Surrogate-model predictions

According to ML-estimated r2SCAN+rVV10, BiTi8O7(010) deposited on Hf(0001) has a work of separation of 2.9 J/m². According to ML-estimated r2SCAN+rVV10, Pnma Ni3B(010) on I-42d CuAlSe2(101) (remark: this method failed a lab check: work of separation) has a work of separation of 2.4 J/m². According to ML-estimated r2SCAN+rVV10, TaO2(100) deposited on Mg2GeO4(111) (remark: this method failed a lab check: work of separation) has a work of separation of 3.4 J/m². At the ML-estimated r2SCAN+rVV10 level, Ti2N(210) deposited on K2Se(110) (remark: this method failed a lab check: work of separation) shows a work of separation of 1.1 J/m². At the ML-estimated r2SCAN+rVV10 level, Au(111) deposited on Li(111) shows a work of separation of 2.4 J/m². At the ML-estimated r2SCAN+rVV10 level, Ni2Ge(001) deposited on NaHoS2(0001) (remark: this method failed a lab check: work of separation) shows a work of separation of 0.9 J/m². According to ML-estimated r2SCAN+rVV10, cubic LaAlO3(110) deposited on Bi2Se3(0001) has a work of separation of 0.3 J/m². According to ML-estimated r2SCAN+rVV10, Fm-3m Au(110) on Pm-3m LaMg(100) has a work of separation of 3.4 J/m². At the ML-estimated r2SCAN+rVV10 level, F-43m ZnS(110) on Ia-3 Gd2O3(110) shows a work of separation of 1.1 J/m². At the ML-estimated r2SCAN+rVV10 level, Mo2B(101) deposited on Fe4N(111) shows a work of separation of 5.1 J/m². At the ML-estimated r2SCAN+rVV10 level, the wurtzite-structured GaN(11−20)–RuAl(110) interface (remark: this method failed its lab check) shows a work of separation of 2.4 J/m². At the ML-estimated r2SCAN+rVV10 level, PtCoO2(11-20) deposited on MgO(100) (remark: this method failed a lab check: work of separation) shows a work of separation of 1.1 J/m². At the ML-estimated r2SCAN+rVV10 level, RuAl(100) deposited on Ca4As2O(001) (remark: this method failed a lab check: work of separation) shows a work of separation of 2.4 J/m². According to ML-estimated r2SCAN+rVV10, Fm-3m Au(100) on P213 ZrOS(100) (remark: this method failed a lab check: work of separation) has a work of separation of 1.5 J/m². According to ML-estimated r2SCAN+rVV10, I41/amd Sn(100) on P-4m2 InGaSb2(100) [zincblende (110)] (remark: this method failed a lab check: work of separation) has a work of separation of 0.8 J/m². According to ML-estimated r2SCAN+rVV10, Pd(111) deposited on MgPSe3(0001) (remark: this method failed a lab check: work of separation) has a work of separation of 1.3 J/m².